Estimated by a model fitted to DFT

compound  functional  remark  W$_{sep}$ [J/m²]
Pm-3m VRh3(111) on P63/mmc Ti(0001)  ML-predicted r²SCAN+rVV10  -  5.41
Nb$_{2}$GaC(0001) [P6$_{3}$/mmc] on top of SrAs(10$\bar{1}$0) [P$\bar{6}$2m]  ML-predicted r²SCAN+rVV10  this method failed a lab check: work of separation  2.44
CuGaSe$_{2}$(110) [I$\bar{4}$2d] on top of Ge(100) [Fd$\bar{3}$m]  ML-predicted r²SCAN+rVV10  -  0.77
P213 RhSi(111) on P-3m1 HfTe2(0001)  ML-predicted r²SCAN+rVV10  -  1.45
IrGe$_{4}$(0001) [P3$_{1}$21] on top of Zn(10$\bar{1}$0) [P6$_{3}$/mmc]  ML-predicted r²SCAN+rVV10  -  1.89
Fm-3m Pt(110) on P63/mmc WS2(0001)  ML-predicted r²SCAN+rVV10  this method failed a lab check: work of separation  1.61
I-42d MgSiAs2(001) on F-43m CdSe(110)  ML-predicted r²SCAN+rVV10  -  0.88
Au(111) in contact with BaWO$_{4}$(101)  ML-predicted r²SCAN+rVV10  this method failed a lab check: a work of adhesion's change between two substrates  0.45
Ru$_{2}$Si(001) [Pnma] on top of Zr$_{3}$GeO$_{8}$(101) [I$\bar{4}$2m]  ML-predicted r²SCAN+rVV10  this method failed a lab check: work of separation  1.76
TiB$_{2}$(10$\bar{1}$1) [P6/mmm] on top of Ba$_{2}$CaWO$_{6}$(112) [I4/m]  ML-predicted r²SCAN+rVV10  this method failed a lab check: work of separation  1.95
Fd-3m HfMo2(100) on I4/mmm Sr2ZnN2(001)  ML-predicted r²SCAN+rVV10  this method failed a lab check: work of separation  3.03
TaO$_{2}$(100) [P4$_{2}$/mnm] on top of TiSb$_{2}$(112) [I4/mcm]  ML-predicted r²SCAN+rVV10  -  1.44